80B$_{2}$O$_{3}$-20La$_{2}$O$_{3}$ glass (mol%) was studied in ML-r2SCAN+rVV10 (remark: a learned potential made the glass), where its Young's modulus of elasticity equals 58 GPa.

BaSr2CuS4 [P1] was studied in ML-r2SCAN+rVV10, where its rigidity modulus equals 25.9 GPa.

A neutral Pt vacancy in Mn2AgPt [P1] (Pt-rich) was studied in ML-DFT-r2SCAN, where its formation energy E$_{f}$ equals 2.41 eV.

Sr$_{4}$SnS$_{5}$ [I4] was studied in ML-r2SCAN and r2SCAN+rVV10, where its static dielectric constant equals 22.2.

CaOs$_{6}$O$_{8}$ [Fm-3m] was studied in ML-DFT-r2SCAN, where its B$_{0}$ equals 226 GPa.

The (101) surface of LiRhO2 [Pnma] was studied in ML-DFT-r2SCAN, where its VBM depth below vacuum equals 3.39 eV.

the In$_{0.5625}$Al$_{0.375}$Ga$_{0.0625}$As/Al$_{0.25}$Ga$_{0.75}$As$_{0.25}$Sb$_{0.75}$ heterojunction, pseudomorphic on GaAs$_{0.5625}$Sb$_{0.4375}$(001) was studied in ML-HSE06 + spin-orbit coupling (remark: this method failed a lab check), where its ΔE$_{v}$ (first layer relative to the second layer) equals -0.75 eV.

Mg$_{2}$ZrPt$_{4}$Au$_{2}$ [P-3m1] was studied in ML-DFT-r2SCAN, where its plasma frequency equals 4.69 eV.

Nb as a dilute alloying solute in fcc Zn was studied in ML-DFT-r2SCAN, where its heat of solution with respect to the pure elemental solute equals 0.27 eV.

Within ML-DFT-r2SCAN, the LaSc$_{2}$Si$_{6}$ (023) surface [Cmcm] is found to have a WF of 3.97 eV.

Within ML-HSE06 + spin-orbit coupling, the GaAs$_{1-x}$Sb$_{x}$ (x = 0.5)/In$_{0.125}$Al$_{0.25}$Ga$_{0.625}$As heterojunction, pseudomorphic on In$_{0.475}$Al$_{0.525}$As(110) (remark: this method failed a lab check) is found to have a ΔE$_{c}$ (second layer relative to the first layer) of -0.24 eV.

In0.75Al0.25P/ZnS0.25Te0.75 on In0.3125Ga0.6875As(110) was studied in ML-HSE06 + spin-orbit coupling (remark: this method failed a lab check), where its ΔE$_{c}$ (second layer relative to the first layer) equals 0.35 eV.